compound, symmetry, functional, onset of direct absorption at 1 per μm [eV]
Pu5Mg4Ni6Ge5O30, Ima2, ML-r²SCAN+U shifted to the HSE06 gap, 2.78
Li2NiS2, C2/m, ML-r²SCAN shifted to the HSE06 gap, 2.54
Mg₂ScNbO₆, "R3, No. 146", ML-r²SCAN shifted to the HSE06 gap, 5.47
Ti2TeSO12, Ccc2, ML-r²SCAN shifted to the HSE06 gap, 4.05
Pb2UO5, Immm, ML-r²SCAN shifted to the HSE06 gap, 3.54
SrMgGa₂O₅, "P2₁/c, No. 14", ML-r²SCAN shifted to the HSE06 gap, 4.72
C₁₀H₄O₉Ba₂, "C2/c, No. 15", ML-r²SCAN+rVV10 shifted to the HSE06 gap, 4.30
LuPdSb, F-43m, ML-r²SCAN shifted to the HSE06 gap, 1.23
Na₄VNi₃HO₈, "C2/m, No. 12", ML-r²SCAN+U shifted to the HSE06 gap, 2.32
AgInTeS, "I2₁2₁2₁, No. 24", ML-r²SCAN+rVV10 shifted to the HSE06 gap, 1.21
Tl3ScTe3, P21/m, ML-r²SCAN+rVV10 shifted to the HSE06 gap, 1.53
Si₁₈H₈O₂Zr₂, "P2₁/c, No. 14", ML-r²SCAN+rVV10 shifted to the HSE06 gap, 1.69
Na₂TaO₂(PO₄), "C2/c, No. 15", ML-r²SCAN shifted to the HSE06 gap, 5.97
LaBi₇Ti₆O₂₄, "P1, No. 1", ML-r²SCAN shifted to the HSE06 gap+SOC, 3.85
Be₂Al₃Ga₂B₃O₁₄, "Pmm2, No. 25", ML-r²SCAN shifted to the HSE06 gap, 7.09
NaW₂NbF₈, "P4/nnc, No. 126", ML-r²SCAN+U shifted to the HSE06 gap, 2.52